Machine-learned estimates follow: all values approximate what the named method would give, and none is a calculation or measurement. Some random noise has been added.

Within the surrogate hybrid DFT (HSE06) approximation, the interstitial detachment energy (cost of moving the added interstitial far from the cluster, all species neutral) for gold at an interstitial site trapped by a vacancy decorated with three B on adjacent substitutional sites in germanium (Ge) takes the value 4.9 eV.
With surrogate hybrid DFT (HSE06), the binding energy Eb for neutral pair from neutral constituents (energy cost of separating the pair) for a vacancy of O next to C on O's site in wurtzite BeO (P63mc) is 2.16 eV.
Checked the surrogate hybrid DFT (HSE06) binding energy Eb (positive means attraction) for neutral pair from neutral constituents for Bi on O's site next to Sc on Hf's site in monoclinic HfO2 (P21/c) and got about 1.65 eV.
Note on Bi on S's site next to interstitial Cr in 2H-WS2 (P63/mmc): pair binding energy for neutral pair from neutral constituents (positive means attraction) with surrogate hybrid DFT (HSE06) is 0.86 eV.
The predicted segregation energy (negative when the best interface site is more stable than a site inside the semiconductor) for an interface between yttrium antimonide (rock salt) and silicon (100) containing magnesium occupying one Si site (remark: an idealized interface), using surrogate DFT (r2SCAN), is -2.51 eV.
We report the surrogate DFT (r2SCAN) work of separation (relaxed, with the impurity staying on whichever surface gives the lower energy) for a film of Al3Sc (111) on WSi-terminated W5Si3-type pentatungsten trisilicide (110) with 6.0 hydrogen atoms per square nanometre at the interface (remark: not checked against measurements) as 2.5 J m⁻².
For an extra cobalt atom between lattice sites at the silicon (110) face beneath a layer of titanium monoboride (relaxed from COD 9008946) (remark: an idealized interface), the bulk-to-interface transfer energy (dopant energy at the best interface site minus that in the semiconductor) at the surrogate DFT (r2SCAN) level of theory is -2.3 eV.
For the relaxed work of adhesion of gold (001) bonded to MnP-type iridium monosilicide (011) with carbon at a coverage of 1/4 ML in between (remark: this method has passed no lab check, and failed one on pairs that react), surrogate r²SCAN+rVV10 yields 2.5 J m⁻².
The surrogate DFT (r2SCAN) number for the separation energy per unit area (after relaxation, impurity kept on the side that minimizes the energy) of nickel (001) in contact with delafossite-type PdCoO2 (01-12) across an interface containing 8.7 atoms/nm² of carbon (remark: not checked against measurements) is 1.05 J m⁻².
With exchange and correlation described by surrogate hybrid DFT (HSE06), the binding energy (positive if they attract) (between neutral defects) for the B-C pair (B_{Ge}–C_{Si}) in zinc-blende Si0.5Ge0.5 (F-43m, No. 216, an ordered alloy) is about -0.45 eV.
